Learned estimates of DFT results for materials that may not exist (not calculations):

- cubic BaSrAuSb (F-43m): ML-r2SCAN and r2SCAN+rVV10 high-frequency dielectric constant ε∞ 17.5
- Sc0.43Ti0.35Si0.22Ox glass: ML-HSE06 hybrid DFT (remark: a learned potential made the glass) predicted E_gap (incl. tail states) 4.44 eV